Estimated by a model fitted to DFT

Crystal	Theory	Remark	Work of separation [J/m²]
Pmmn Cu₃Sn(001) deposited on P6₃/mmc Be(101̄1)	ML-estimated r2SCAN+rVV10	-	2.24
Ce(111) on a TiO2-terminated BaTiO₃(001) (cubic perovskite structure) substrate	ML-estimated r2SCAN+rVV10	this method failed a lab check: a work of adhesion's change between two substrates	2.92
Pa3̄ PdAs₂(110) deposited on Fm3̄m Al(100)	ML-estimated r2SCAN+rVV10	-	1.88
F-43m ZnSe(110) on P213 RuSi(110)	ML-estimated r2SCAN+rVV10	-	1.16
Fm3̄m KF(100) deposited on Pnma BaI₂(001)	ML-estimated r2SCAN+rVV10	-	0.3
P6₃/mmc Tc(0001) deposited on Fm3̄m K₂Te(111)	ML-estimated r2SCAN+rVV10	this method failed a lab check: work of separation	0.86
Immm V₃B₄(110) deposited on R3̄m AgScO₂(011̄2)	ML-estimated r2SCAN+rVV10	this method failed a lab check: work of separation	2.04
Pnma Sr₂Sn(100) deposited on R3̄m LiCoO₂(0001)	ML-estimated r2SCAN+rVV10	-	1.74
P4/mbm V₃B₂(201) deposited on F4̄3m VFeSb(110)	ML-estimated r2SCAN+rVV10	this method failed a lab check: work of separation	4.49
Pm3̄m Ca₃PN(110) deposited on I4₁/amd ScVO₄(101)	ML-estimated r2SCAN+rVV10	-	1.78
I4/mmm In(101) deposited on C2/m Gd₃BiO₃(001)	ML-estimated r2SCAN+rVV10	this method failed a lab check: work of separation	0.84
P3̄1c Ti₆O(101̄0) deposited on P6₃/mmc Zn(0001)	ML-estimated r2SCAN+rVV10	-	3.16